Approximate values from a learned model for known or invented materials (not first-principles results).

formula, symmetry, theory, resistivity times mean free path [×10⁻¹⁶ Ω m²]
Sr5Fe2In, I4/mcm, ML-DFT-r2SCAN, 53.2
Ba2InRhO6, "P4mm, #99", ML-DFT-r2SCAN, 64.6
SrNi6Cu6, "Immm, #71", ML-DFT-r2SCAN, 13.7
Ca3CoAg3, "C2/m, #12", ML-DFT-r2SCAN, 28.0
Sc7SnBiPt2, P-4m2, ML-DFT-r2SCAN, 36.5
NdY10AlBi8, Cmc21, ML-DFT-r2SCAN, 50.3
Th2Mo2Ir2TiAl, "P-4m2, #115", ML-DFT-r2SCAN, 18.3
Zr26Ti4Ga3FeNi2, "P-3m1, #164", ML-DFT-r2SCAN, 24.7